| crystal | symmetry | system | theory | remark | result |
|---|---|---|---|---|---|
| ScSn2 on InAlAs2(001) | - | - | ML-r2SCAN | - | interfacial energy -0.04 J/m2 |
| AlGaN₂(0001)/YPt₃ interface | - | - | ML-r²SCAN with HSE06 band edges | this method failed a lab check | ΦBn 2.05 eV |
| Cu₃ZrO₄ | No. 10 | - | ML-r²SCAN+U | - | G 32.1 GPa |
| amorphous Hf47Al32Ta21 oxide | - | - | ML-r²SCAN+rVV10 | a learned potential made the glass | per-atom formation energy -3.42 eV atom⁻¹ |
| LiNdGeO₄ | No. 59 | - | ML-r2SCAN | - | isotopically pure average lattice thermal conductivity at 300 K (r2SCAN, BTE) 5.6 W/(m K) |
| Ni | - | Hf at infinite dilution | ML-r2SCAN | - | heat of solution ΔH_sol from the pure element -1.00 eV |
| Ag₂BeSnSeS₃ | No. 8 | V_Sn defect | ML-HSE06 | further charges may be stable | trap level Et − Ev (0/+1) 0.65 eV |
| ZnPuO₂(PO₄) | No. 2 | - | ML-r2SCAN | - | conduction-band effective mass 11.8 m0 |
| In0.5625Al0.0625Ga0.375As/GaP0.625Sb0.375 on Ge(001) | - | - | ML-HSE06 with spin–orbit coupling | this method failed a lab check | conduction band discontinuity ΔEc (positive if higher in GaP₀.₆₂₅Sb₀.₃₇₅) 0.71 eV |
| SiS₂ | No. 14 | Ti_Si defect | ML-HSE06 | further charges may be stable | trap level Et − Ev (-1/0) 2.81 eV |
| NiPbSe₂S₂ | No. 65 | (201) surface plane | ML-rev-vdW-DF2 | - | WF 5.11 eV |
| Mg₅₉H₂₉Al₁₂ glass (2.076 g/cc) | - | - | ML-r²SCAN+rVV10 | a learned potential made the glass | Young's modulus (Y) 56 GPa |